## Ca6PrN5 (space group P63/mmc)
ML-DFT-r2SCAN results
frequency of the strongest IR mode: 310 1/cm

## GaNb3(AsO4)6 (space group R3)
ML-DFT-r2SCAN results
frequency of the strongest IR mode: 777 1/cm

## Ag3MoS3F3 (space group R3)
ML-DFT-r2SCAN results
frequency of the strongest IR mode: 452 1/cm

## Zn2Ga2P2SeS (space group P-1)
ML-DFT-r2SCAN results
frequency of the strongest IR mode: 329 1/cm

## Ag2CoScF7 (space group Imma)
ML-r2SCAN+U and HSE06 results
frequency of the strongest IR mode: 465 1/cm

## K3In(IO3)6 (space group P-1)
ML-DFT-r2SCAN results
frequency of the strongest IR mode: 688 1/cm

## KFeBr4 (space group P2/c)
ML-r2SCAN+rVV10 and r2SCAN results
frequency of the strongest IR mode: 282 1/cm

## Nb2O5 (space group C2/c)
ML-DFT-r2SCAN results
frequency of the strongest IR mode: 520 1/cm

## Zr4Cu6Sn3O20 (space group P-6m2)
ML-DFT-r2SCAN results
frequency of the strongest IR mode: 451 1/cm

## NaScO2 (space group P63/mmc)
ML-DFT-r2SCAN results
frequency of the strongest IR mode: 331 1/cm

## BaPd2(As2O7)2 (space group P-1)
ML-r2SCAN+U and HSE06 results
frequency of the strongest IR mode: 768 1/cm

## CsRbMgSn (space group P21/c)
ML-DFT-r2SCAN results
frequency of the strongest IR mode: 202 1/cm